Crystal	Space group	Functional	Estimated min. direct gap [eV]
Au2Fe2LiNbO7	No. 2	ML-HSE06	2.00